Estimated by a model fitted to DFT

Crystal	Method	Remark	W_sep [J m⁻²]
Ta2C(0001) (P-3m1) grown on YGe(001) (Cmcm)	surrogate r2SCAN+rVV10	-	3.03
Er(0001) (P6_3/mmc) grown on LuIr2(100) (Fd-3m)	surrogate r2SCAN+rVV10	-	4
CrO2(100) (P4_2/mnm) grown on ZnGa2O4(100) (Fd-3m)	surrogate r2SCAN+rVV10	this method failed a lab check: work of separation	1.58
Pm-3m LiTl(100) on I4/mcm Ta2Ni(101)	surrogate r2SCAN+rVV10	-	2.4
CdSe(11-20) (P6_3mc) grown on Na2Se(110) (Fm-3m)	surrogate r2SCAN+rVV10	-	0.39
HfSi2(021) (Cmcm) grown on SrSn2As2(0001) (R-3m)	surrogate r2SCAN+rVV10	-	0.89
TmTl(100) (Pm-3m) grown on ScGe(001) (Cmcm)	surrogate r2SCAN+rVV10	-	2.28
F-43m Li2AgSb(100) on P42/mnm SnO2(110)	surrogate r2SCAN+rVV10	-	1.59